RbOH·H₂O (No. 36), Ba_Rb, at the chemical potential limit most favorable to the defect
functional: ML-r²SCAN with HSE06 band edges
remark: further charges may be stable
formation energy for EF in the middle of the band gap: 0.41 eV